Machine-learning estimates, not calculations

{"compound": "zincblende SiGe", "system": "pair made of a Ta-on-Ge substitution and an interstitial O atom (Ta_Ge–O_i), an ordered alloy", "method": "surrogate hybrid DFT (HSE06)", "pairing energy (energy cost of separating the pair) for n-type limit, EF = Ec [eV]": 0.48}
{"compound": "rhombohedral LaAlO3", "space_group": "R-3c", "system": "Sc on La's site next to interstitial Na", "method": "ML-estimated hybrid DFT (HSE06)", "pairing energy (energy cost of separating the pair) for (Sc_La-Na_i)²⁺ from Sc_La⁺ + Na_i⁺ [eV]": 0.27}
{"compound": "monoclinic hafnium(IV) oxide", "space_group": "P21/c, #14", "system": "pair made of an Al-on-Hf substitution and an As-on-Hf substitution (Al_Hf–As_Hf)", "method": "surrogate hybrid DFT (HSE06)", "remark": "shallow levels aren't counted", "charge-state transition level (2−/0) referenced to the VBM [eV]": 3.49}
{"compound": "4H-carborundum", "space_group": "P63mc, #186", "system": "pair made of an As-on-C substitution and an interstitial H atom (As_C–H_i)", "method": "estimated hybrid DFT (HSE06)", "pairing energy (energy cost of separating the pair) for (As_C-H_i)²⁺ from As_C⁺ + H_i⁺ [eV]": -0.35}
{"compound": "wurtzite beryllium monoxide", "space_group": "P63mc, #186", "system": "pair made of a C-on-O substitution and a vacant O site (C_O–Va_O)", "method": "ML-estimated hybrid DFT (HSE06)", "pairing energy (energy cost of separating the pair) for (C_O-Va_O)⁴⁻ from C_O²⁻ + Va_O²⁻ [eV]": -1}
{"compound": "zinc-blende GaAs", "space_group": "F-43m", "system": "Ge on Ga's site next to interstitial H", "method": "ML-hybrid DFT (HSE06)", "remark": "shallow levels aren't counted", "charge-state transition level (0/2+) referenced to the VBM [eV]": 0.37}
{"compound": "InGaZnO4 (indium gallium zinc oxide)", "space_group": "P2/m, #10", "system": "pair made of a P-on-Ga substitution and antisite Zn on the Ga sublattice (P_Ga–Zn_Ga), an ordered alloy", "method": "surrogate hybrid DFT (HSE06)", "remark": "shallow levels aren't counted", "charge-state transition level (+/2+) referenced to the VBM [eV]": 0.01}
{"compound": "diamond cubic elemental silicon", "space_group": "Fd-3m, #227", "system": "pair made of a Pt substitutional and an interstitial Ni atom (Pt_Si–Ni_i)", "method": "ML-hybrid DFT (HSE06)", "pairing energy (energy cost of separating the pair) for p-type limit, EF = Ev [eV]": 0.34}
{"compound": "YF3", "space_group": "Pnma", "system": "B migration by the interstitial mechanism, orthorhombic, charge +1", "method": "estimated DFT (r2SCAN)", "migration barrier [eV]": 1.02}
{"compound": "wurtzite gallium mononitride", "space_group": "P63mc, #186", "system": "pair made of a Sn-on-Ga substitution and a Sr-on-Ga substitution (Sn_Ga–Sr_Ga)", "method": "ML-predicted hybrid DFT (HSE06)", "remark": "shallow levels aren't counted", "charge-state transition level (0/+) referenced to the VBM [eV]": 0.36}
{"compound": "wurtzite aluminium nitride", "system": "pair made of a Ga-on-N substitution and a Ge-on-Al substitution (Ga_N–Ge_Al)", "method": "surrogate hybrid DFT (HSE06)", "pairing energy (energy cost of separating the pair) for (Ga_N-Ge_Al)⁺ from Ga_N⁰ + Ge_Al⁺ [eV]": 0.8}
{"compound": "alpha-aluminum(III) oxide", "space_group": "R-3c, #167", "system": "pair made of a Cd-on-Al substitution and an In-on-Al substitution (Cd_Al–In_Al)", "method": "surrogate hybrid DFT (HSE06)", "remark": "shallow levels aren't counted", "charge-state transition level (−/0) referenced to the VBM [eV]": 1.1}
{"compound": "CuAu-I ordered InGaAs2", "system": "pair made of a Sr-on-In substitution and a W-on-Ga substitution (Sr_In–W_Ga), an ordered alloy", "method": "ML-estimated hybrid DFT (HSE06)", "pairing energy (energy cost of separating the pair) for (Sr_In-W_Ga)⁺ from Sr_In⁻ + W_Ga²⁺ [eV]": 0.48}
{"compound": "h-BN", "space_group": "P63/mmc", "system": "Cl on N's site next to F on N's site", "method": "ML-predicted hybrid DFT (HSE06)", "pairing energy (energy cost of separating the pair) for EF = Ev + Eg/2 [eV]": 0.63}
{"compound": "diamond-cubic germanium", "space_group": "Fd-3m, #227", "system": "pair made of a Co substitutional and an interstitial Mn atom (Co_Ge–Mn_i)", "method": "estimated hybrid DFT (HSE06)", "pairing energy (energy cost of separating the pair) for neutral pair from neutral constituents [eV]": 1.21}
{"compound": "zincblende cadmium(II) telluride", "system": "diffusion of interstitial Pt, q = +2", "method": "ML-estimated DFT (r2SCAN)", "migration barrier [eV]": 0.83}
{"compound": "zincblende zinc telluride", "system": "diffusion of interstitial Si, q = 0", "method": "ML-estimated DFT (r2SCAN)", "migration barrier [eV]": 0.54}
{"compound": "molybdenite (moly disulfide)", "space_group": "P63/mmc, #194", "system": "pair made of a Nb-on-Mo substitution and a vacant S site (Nb_Mo–Va_S)", "method": "ML-estimated hybrid DFT (HSE06)", "pairing energy (energy cost of separating the pair) for EF = Ev + Eg/2 [eV]": 0.06}
{"compound": "rutile germanium(IV) oxide", "space_group": "P42/mnm, #136", "system": "pair made of a N-on-O substitution and an interstitial vanadium atom", "method": "estimated hybrid DFT (HSE06)", "pairing energy (energy cost of separating the pair) for (N_O-vanadium_i)²⁺ from N_O⁰ + vanadium_i²⁺ [eV]": 1.96}
{"compound": "zincblende aluminium arsenide", "space_group": "F-43m, #216", "system": "pair made of a Ga-on-Al substitution and a Zr-on-Al substitution (Ga_Al–Zr_Al)", "method": "ML-estimated hybrid DFT (HSE06)", "pairing energy (energy cost of separating the pair) for (Ga_Al-Zr_Al)⁻ from Ga_Al⁰ + Zr_Al⁻ [eV]": 0.03}
{"compound": "β-gallium sesquioxide", "system": "diffusion of interstitial W, q = +3", "method": "estimated DFT (r2SCAN)", "migration barrier [eV]": 1.39}
{"compound": "zinc-blende GaP", "space_group": "F-43m", "system": "Be on Ga's site next to Fe on Ga's site", "method": "ML-predicted hybrid DFT (HSE06)", "remark": "shallow levels aren't counted", "charge-state transition level (2−/−) referenced to the VBM [eV]": 1.23}
{"compound": "bixbyite diindium trioxide", "space_group": "Ia-3, #206", "system": "pair made of a Se-on-O substitution and an interstitial Cl atom (Se_O–Cl_i)", "method": "ML-estimated hybrid DFT (HSE06)", "pairing energy (energy cost of separating the pair) for neutral pair from neutral constituents [eV]": 0.14}
{"compound": "MgO", "space_group": "Fm-3m", "system": "C on Mg's site next to Ga on Mg's site", "method": "estimated hybrid DFT (HSE06)", "remark": "shallow levels aren't counted", "charge-state transition level (2−/−) referenced to the VBM [eV]": 5.27}